Surrogate-model predictions

- Pm-3m Ti3AlC(100) on Im-3m Na(111): estimated r²SCAN+rVV10 ideal work of separation (W_sep) 0.95 J m-2
- LaH2(111) on a TiO2(101) (I4_1/amd) substrate: estimated r²SCAN+rVV10 (remark: this method failed a lab check: work of separation) ideal work of separation (W_sep) 2.1 J m-2
- Gd2BiO2(101) on a SmRh(110) substrate: estimated r²SCAN+rVV10 ideal work of separation (W_sep) 1.62 J m-2
- R-3m Y2C(10-14) on P4/mbm RbAlF4(001): estimated r²SCAN+rVV10 (remark: this method failed a lab check: work of separation) ideal work of separation (W_sep) 0.18 J m-2
- ScRh3(110) on a Re(10-10) substrate: estimated r²SCAN+rVV10 ideal work of separation (W_sep) 4.8 J m-2
- RbBr(110) on a Rb2PtCl6(110) substrate: estimated r²SCAN+rVV10 ideal work of separation (W_sep) 0.35 J m-2
- AgMg(110)/corundum-structured In2O3(0001) interface: estimated r²SCAN+rVV10 (remark: this method failed a lab check: a work of adhesion's change between two substrates) separation work 2.42 J m-2
- P21/c NdS2(100) on Pna21 BiInO3(100): estimated r²SCAN+rVV10 ideal work of separation (W_sep) 1.23 J m-2
- Sn(100) on BN(0001) (layered boron nitride structure): estimated r²SCAN+rVV10 (remark: this method failed its lab check) separation work 0.31 J m-2
- TmTl(111) on a PtCoO2(0001) substrate: estimated r²SCAN+rVV10 ideal work of separation (W_sep) 4.86 J m-2
- AlP(110) on a RbF(100) substrate: estimated r²SCAN+rVV10 ideal work of separation (W_sep) 0.27 J m-2
- Mg(0001) on a Cu3Al(001) substrate: estimated r²SCAN+rVV10 ideal work of separation (W_sep) 2.11 J m-2